Within ML-r²SCAN+rVV10, amorphous Mg45Fe41Ta14 oxide (remark: a learned potential made the glass) is found to have a mass density ρm of 5.12 g/cm3.
Within ML-RPBE, a (132)-oriented orthorhombic InAg6Sb surface (#25) is found to have a RPBE adsorption energy of H of 0.27 eV.
hexagonal Cu2MgO3 (#186) (temperature: 300) was studied in ML-r²SCAN, where its isotope-pure κph at T = 300 K, averaged over directions (BTE, r2SCAN) equals 18.9 W/(m K).
Si (110) deposited on tetragonal Bi2O2S (103) was studied in ML-r²SCAN+rVV10 with HSE06 band edges, where its ΔEv (Si relative to Bi2O2S) equals 1.17 eV.
Interstitial H in MgSe (Fm-3m) was studied in an ML model of the study of a defect (r²SCAN+rVV10, against HSE06's band edges, with one trapped carrier's self-interaction removed) (remark: further charges may be stable), where its defect formation energy at mid-gap under the most favorable growth conditions equals 2.16 eV.
Within ML-r²SCAN, the (100) surface of LaHf3C3N (I4mm) is found to have a WF of 3.15 eV.
A neutral oxygen-site vacancy (VO) in trigonal Ga2OF4 (#165) (μ_O at the O-rich limit) was studied in ML-r²SCAN, where its E_form equals 4.95 eV.
Within ML-r²SCAN+rVV10, Sr2BeSb2 (Pmmn) is found to have a shear modulus of 26.1 GPa.
Within ML-r²SCAN with HSE06 band edges, an iron atom occupying a hafnium lattice site (FeHf) in trigonal Hf4BaO9 (#150) (remark: further charges may be stable) is found to have a (0/1-) level relative to the valence band maximum of 1.56 eV.
Within ML-r²SCAN+rVV10, Ag (001) on NbSi2 (0001) (C40 structure) (remark: this method failed a lab check) is found to have a separation work of 2.25 J/m².
Within ML-r²SCAN, quasi-harmonic to first order, B2O3 (P21/c) is found to have a r2SCAN-calculated average linear thermal expansivity at T = 300 K of 12.1 ppm/K.
amorphous Sb14Ge13Se66Te7 was studied in ML-r²SCAN (remark: a learned potential made the glass), where its zero-frequency dielectric constant equals 14.3.
MgVO2 (I41/amd) was studied in ML-r²SCANh, where its E_f equals -2.67 eV per atom.
ZrNi3 on Si(110) was studied in ML-r²SCAN with HSE06 band edges (remark: this method failed a lab check), where its Schottky barrier to the conduction band equals 0.44 eV.
orthorhombic PuCoRbS3 (#63) was studied in ML-r²SCAN, where its shear modulus equals 20.3 GPa.
Within ML-r²SCAN+rVV10, a bilayer of NiPS3 (remark: this method failed a lab check) is found to have a work of adhesion (Wad) of 0.276 J/m².
Within ML-r²SCAN+rVV10, a (103)-oriented tetragonal PdIr2Zr2 surface (#139) is found to have a WF of 3.97 eV.
Within ML-r²SCAN+rVV10, non-crystalline Sn0.6In0.3Zr0.1O1.85 (remark: a learned potential made the glass) is found to have a formation energy of -1.95 eV per atom.
monoclinic CaTa2O11As2 (#5) was studied in ML-HSE, where its optical permittivity ε_opt equals 3.56.
hexagonal Ga7Y4NaGe2 (#189) was studied in ML-r²SCAN+rVV10, where its shear modulus equals 47.6 GPa.
Within ML-HSE06 with spin–orbit coupling, GaAs0.6875Sb0.3125/In0.375Al0.625As0.75P0.25 on In0.5Ga0.5P(001) (remark: this method failed a lab check) is found to have a ΔEv (GaAs0.6875Sb0.3125 relative to In0.375Al0.625As0.75P0.25) of 0.80 eV.
a (0001)-oriented hexagonal TlV2S surface (#194) was studied in ML-r²SCAN, where its WF equals 4.33 eV.
a (110)-oriented tetragonal GaAgSiSe4 surface (#82) was studied in ML-r²SCAN+rVV10, where its surface energy equals 0.62 J/m².
Within an ML model of the study of a defect (r²SCAN+rVV10, against HSE06's band edges), an interstitial hydrogen atom (H_i) in hexagonal BTe (#194) (remark: further charges may be stable) is found to have a defect formation energy at mid-gap under the most favorable growth conditions of 1.90 eV.